# Values estimated by a neural network for materials that may not exist

Calculations on CaEuMg2SiSn (P2_1/m) with ML-r2SCAN meta-GGA yield a Drude plasma energy ħΩ_p of 1.06 eV. With ML-r2SCAN meta-GGA, we obtain for Ba2Rh3Cu (R-3m) a Drude plasma energy ħΩ_p of 3.09 eV. With ML-r2SCAN meta-GGA, we obtain for Hf3Sc3Zn2Au (P4_2/mmc) a Drude plasma energy ħΩ_p of 2.45 eV. Calculations on ZrGaSb (Fdd2) with ML-r2SCAN meta-GGA yield a Drude plasma energy ħΩ_p of 4.56 eV. Calculations on Sr2MgZn6 (P3m1) with ML-r2SCAN meta-GGA yield a Drude plasma energy ħΩ_p of 4.56 eV. With ML-r2SCAN meta-GGA, we obtain for La2PaRh2 (P4/mbm) a Drude plasma energy ħΩ_p of 2.82 eV. With ML-r2SCAN meta-GGA, we obtain for ScIrGe (P6_3/mmc) a Drude plasma energy ħΩ_p of 5.29 eV. Calculations on EuPtIn (P-62m) with ML-r2SCAN meta-GGA yield a Drude plasma energy ħΩ_p of 2.85 eV. With ML-r2SCAN meta-GGA, we obtain for Hf4PdPt3 (Pm) a Drude plasma energy ħΩ_p of 3.17 eV. With ML-r2SCAN meta-GGA, we obtain for La13Ir3Pt13Rh4 (I-42d) a Drude plasma energy ħΩ_p of 1.86 eV. With ML-r2SCAN meta-GGA, we obtain for Ti6Zn3In (P2_1/m) a Drude plasma energy ħΩ_p of 1.55 eV. Calculations on TaV2Al (Cmcm) with ML-r2SCAN meta-GGA yield a Drude plasma energy ħΩ_p of 2.34 eV. With ML-r2SCAN meta-GGA, we obtain for FeNi3Zn2 (P4/mmm) a Drude plasma energy ħΩ_p of 5.71 eV. Calculations on TiNbC2 (R-3m) with ML-r2SCAN, from the Fermi surface yield an average unscreened plasma frequency of 6.02 eV. With ML-r2SCAN meta-GGA, we obtain for Rh2In2Ga (P4/mmm) a Drude plasma energy ħΩ_p of 5.41 eV. With ML-r2SCAN meta-GGA, we obtain for CaLaMg4Ir2 (Amm2) a Drude plasma energy ħΩ_p of 3.27 eV.